Calculated results with some random noise added

We ran approximate HSE06 on the indium–scandium complex (In(Hf)–Sc(Hf)) in m-HfO2 and found that its trap depth Ec − Et (-/2-) is 5.32 eV. When the beryllium–nitrogen complex (Be(Si)–N(C)) in 4H-SiC is calculated with approximate HSE06, the trap depth Ec − Et (0/-) is 3.1 eV. When the sulfur–nickel complex (S(Si)–Ni(i)) in diamond cubic Si (space group Fd-3m) is calculated with approximate HSE06, the trap depth Ec − Et (+/0) is 0.32 eV. We ran approximate HSE06 on the nitrogen–vacancy complex (N(O)–Vac(O)) in MgO (space group Fm-3m) and found that its trap depth Ec − Et (2+/+) is 4.95 eV.